Provenance: each value below was estimated by a machine-learned model emulating the named method, and none was calculated or measured. Some random noise has been added.

Turning to interstitial Au next to interstitial Li in hexagonal La2O3 (P-3m1), the ML-estimated HSE06 pair binding energy for neutral pair from neutral constituents (positive if bound) amounts to about 3.8 eV.
We report the ML-estimated r2SCAN+rVV10 relaxed interfacial work of separation for the Rh(111)/VN(001) interface after the addition of a sheet density of 3.3e14 H atoms per cm² (remark: this method has passed no lab check, and failed one on pairs that react) as 2.1 J m⁻².
Question: For the first-neighbour pair formed by Se occupying one Mo site and one Ti atom adsorbed on the sheet in MoTe2 monolayer, what is the binding energy (separated minus paired, all defects neutral) in ML-estimated HSE06? Answer: 2.9 eV.
Modelling the (C_{In} + W_{i}) complex in CuAu-I ordered In0.5Ga0.5As (compositionally ordered alloy) with ML-estimated HSE06, one finds that the association energy (isolated defects minus complex) for neutral pair from neutral constituents is about 3.5 eV.
Method: ML-estimated r2SCAN+rVV10; property: relaxed separation work (lower of the values for leaving the impurity on the film or on the substrate); structure: the Rh(001)/polar orthorhombic hafnia-type ZrO2(100) interface after the addition of S at a dose of 4.9e14 cm^-2 (remark: this method failed a lab check: a work of adhesion's change between two substrates); value: 0.29 J m⁻².
In the case of Be at a site normally held by Ge located at the Ge(110)/RhSi boundary (remark: an idealized interface), the dopant segregation energy (best interface site relative to the semiconductor interior, negative if the interface is preferred) from ML-estimated r²SCAN is -1.5 eV.
For the defect-defect binding energy of the 1NN complex of an extra Cr atom on the monolayer with an added Ti atom on top of the layer in WS2 monolayer (remark: all defects neutral), ML-estimated HSE06 yields 3.60 eV.
Q: What is the ML-estimated r²SCAN segregation energy per atom (most stable interface position minus a position inside the semiconductor) for one Ni atom in an interstitial position at the boundary between Si(100) and a film of LaCu2 (remark: an idealized interface)? A: -2.3 eV.
The ML-estimated r²SCAN segregation energy (final minus initial energy as the dopant leaves the semiconductor interior for the best interface site) for the Cr interstitial at the plane of contact between Zn0.7Zr0.3O1.3 and Si(100) (remark: an idealized interface; a learned potential made the glass) is 0.1 eV.
The ML-estimated r²SCAN value of the minimum segregation energy (interface minus semiconductor interior, at the most favourable site) for the Li_i defect at an interface site in the LaPt2/Ge(111) stack (remark: an idealized interface) is about -0.4 eV.
